To the reader: each result here is what a machine-learned model estimates the named functional would give, not a calculation or measurement. Some random noise has been added.

Surrogate r2SCAN+rVV10 predicts the relaxed work of separation (cost per unit area of detaching the film, with the impurity on the more favourable face) for the In(101)/X1 oxyorthosilicate-type La2SiO5(-101) interface after the addition of 1.21 ML of Al (remark: this method failed a lab check: a work of adhesion's change between two substrates) to be 1.2 J/m².
With the surrogate r2SCAN functional, the segregation energy per atom (most stable interface position minus a position inside the semiconductor) for a substitutional Te atom sitting between the Re film and the Si(111) surface (remark: an idealized interface) works out to -1.3 eV.
The surrogate HSE06 result for the pair binding energy (neutral charge states, negative if unbound) of Ta at a site normally held by Si next to interstitial Mn in Si is 1.39 eV.
For reference, the surrogate HSE06 pair binding energy (neutral charge states, negative if unbound) for the Ge-on-B substitution paired with the Bi_B substitutional defect at nearest-neighbour distance in cubic BN is 0.1 eV.
If surrogate HSE06 is used for a complex of an interstitial Zr atom and La on the Sn sublattice at nearest-neighbour separation in litharge-type SnO, the resulting defect binding energy (pair and separate parts all uncharged, positive means bound) is about 0.6 eV.
Using surrogate HSE06, we find that the vacancy-dopant cluster binding energy (amount by which the neutral cluster lies below all its isolated neutral parts) for the dopant-decorated vacancy AlCV in Si is 2.0 eV.
Q: What is the surrogate HSE06 total binding energy for a vacancy decorated with one Mg and two Sn on adjacent substitutional sites in Si (remark: all defects neutral)? A: 3.7 eV.
Method: surrogate r2SCAN; property: segregation energy (negative when the best interface site is more stable than a site inside the semiconductor); structure: an interstitial Ag atom in the interfacial region of amorphous Tm0.9Zn0.1O1.45/Ge(001) (remark: an idealized interface; a learned potential made the glass); value: about -2.3 eV.
Modelling the first-neighbour pair formed by Se occupying one N site and the Pd interstitial in bulk hexagonal BN with surrogate HSE06, one finds that the neutral-state binding energy is 1.6 eV.
